{"formula": "amorphous Si65N20Mg15 oxide", "xc": "ML-DFT (r2SCAN)", "remark": "a learned potential made the glass", "static dielectric constant": 5.10}
{"formula": "Y2Al3Ni2Rh2", "sg": "P3m1", "xc": "ML-DFT (r2SCAN)", "modulus of rigidity (G) [GPa]": 43.9}
{"formula": "K2AgTaS4", "sg": "Fddd, No. 70", "case": "vacancy on the Ta sublattice, at the allowed chemical potentials that minimize its formation energy", "xc": "ML-r2SCAN with HSE06 band edges", "remark": "further charges may be stable", "energy of defect formation with the Fermi level at the gap centre [eV]": 1.98}
{"formula": "CuGeO3", "sg": "P-62m, No. 189", "xc": "ML-hybrid DFT (HSE06)", "high-frequency dielectric constant": 3.17}
{"formula": "Al0.9375Ga0.0625Sb/InAs, coherently strained to (001)-oriented GaAs0.3125Sb0.6875", "xc": "ML-HSE06 with spin–orbit coupling", "remark": "this method failed a lab check", "valence band offset ΔE_v (positive if lower in InAs) [eV]": 0.32}
{"formula": "Pd9InAs2", "sg": "P4/mmm, No. 123", "xc": "ML-DFT (r2SCAN)", "plasma frequency ω_p [eV]": 2.84}
{"formula": "SnO2–Ga2O3 glass (84.4 mol% SnO2, 15.6 mol% Ga2O3)", "xc": "ML-r2SCAN+rVV10", "remark": "a learned potential made the glass", "formation energy [eV atom⁻¹]": -1.80}
{"formula": "Ca31Si30Te26Se13 glass", "xc": "ML-r2SCAN+rVV10", "remark": "a learned potential made the glass", "formation energy [eV atom⁻¹]": -0.79}
{"formula": "TeSe2", "sg": "R-3m, No. 166", "case": "Sn at the Te position, at the allowed chemical potentials that minimize its formation energy", "xc": "ML-r2SCAN+rVV10 with HSE06 band edges", "remark": "further charges may be stable", "energy of defect formation with the Fermi level at the gap centre [eV]": -0.06}
{"formula": "AgLi7O4", "sg": "R-3m", "xc": "ML-DFT (r2SCAN)", "predicted energy band gap [eV]": 2.58}
{"formula": "SrHf0.5Ti0.5O3/PbHf0.25Ti0.75O3 on SrHf0.5Sn0.5O3(001)", "xc": "an ML model of a dielectric-dependent hybrid with spin–orbit coupling", "remark": "this method failed a lab check", "conduction band offset ΔE_c (positive if lower in SrHf0.5Ti0.5O3) [eV]": -1.00}
{"formula": "Nd2Mg3Be7Si4Ge4", "sg": "Cmce", "xc": "ML-DFT (r2SCAN)", "remark": "4f levels left out", "predicted energy band gap [eV]": 0.00}
{"formula": "MgAlInGa5", "sg": "P4/mbm, No. 127", "xc": "ML-DFT (PBEsol)", "electron-phonon resistivity at 300 K [uOhm cm]": 13.2}
{"formula": "Ir(K) alloy at 600 K", "xc": "ML-DFT (r2SCAN)", "ΔG_seg (bulk → GB) [eV]": -2.12}
{"formula": "amorphous Y0.9Pr0.1O1.5/GaN gate stack", "xc": "ML-r2SCAN with hybrid band edges", "remark": "a learned potential made the glass; this method failed a lab check; 4f levels left out", "conduction band discontinuity (Y0.9Pr0.1O1.5 relative to GaN) [eV]": 1.36}
{"formula": "amorphous In85N9Zr6 oxide", "xc": "ML-DFT (r2SCAN)", "remark": "a learned potential made the glass", "static dielectric constant": 16.6}
{"formula": "Li3Zn2CuGe2S8", "sg": "P1, No. 1", "xc": "ML-r2SCAN+rVV10", "predicted energy band gap [eV]": 2.13}
{"formula": "LiO(10-10) (P6_3/mmc)/Ru2Si(010) (Pnma) stack", "xc": "ML-r2SCAN+rVV10", "remark": "this method failed a lab check", "work of separation W_sep [J m⁻²]": 1.68}
{"formula": "Ca2Te3O8", "sg": "P4_2/mbc, No. 135", "case": "neutral vacancy on the O sublattice, oxygen chemical potential at its upper limit", "xc": "ML-DFT (r2SCAN)", "energy of formation [eV]": 2.76}
{"formula": "Sn5B6O16", "sg": "Pbcn", "xc": "ML-DFT (r2SCAN)", "conduction-band effective mass [m₀]": 1.66}
{"formula": "Sr3YPt8", "sg": "R3m, No. 160", "xc": "ML-DFT (r2SCAN)", "ΔH_f [eV atom⁻¹]": -0.99}
{"formula": "Ba8CaMg3B8O24", "sg": "P1, No. 1", "xc": "ML-DFT (r2SCAN)", "high-frequency dielectric constant ε_∞ (r2SCAN)": 3.11}
{"formula": "Ho3BiTe2O10(010) slab", "sg": "P2_1/c, No. 14", "xc": "ML-DFT (r2SCAN)", "remark": "4f levels left out", "IP [eV]": 5.69}
{"formula": "LaGaO3/Ba0.5Ca0.5TiO3, coherently strained to (001)-oriented LaScO3", "xc": "an ML model of a dielectric-dependent hybrid with spin–orbit coupling", "remark": "this method failed a lab check", "valence band offset ΔE_v (positive if lower in Ba0.5Ca0.5TiO3) [eV]": -0.25}